Estimates, from a fitted model

# ML-estimated static dielectric constant; ML-estimated shear modulus [GPa]; ML-estimated band gap [eV]; ML-estimated melting temperature [kelvin]; ML-estimated Debye temperature θ_D [K]
Te0.94Se0.06: 42.8 15.5 0.38 660 152
Ge0.75Si0.25O2 (P-3m1): 6.6 40.2 5.5 1400 445
LiMgAs0.47P0.53O4: 7.5 58 6.4 1400 615
thallic chloride: 9.1 6.1 3.4 440 123
CsHSe0.2S0.8O4: 5.5 8.4 6.2 630 205
Ge3O12Sc4: 11.1 70 5.6 2000 585
O2PSrTa: 41.7 76 1.3 2100 373
CrHoOSe2 (C2/m): 18.8 44.8 0.78 1700 284
Ta2Mn5Co2Ge4O20: 14.5 55 3.0 1600 449
Y2FePO7: 13.5 61 2.5 1800 503
scandium(III) bromide: 7.3 10.0 4.0 1000 165
Al2F18Ge3: 4.76 23.8 8.8 580 349
AgCO: 8.0 17.4 2.6 850 232
LiNbO10SrTi3: 62 72 3.3 1700 531
S5Sc2Sr3Te: 16.3 31.2 2.1 1800 286
CdGd2O4: 15.1 47.2 4.1 2100 330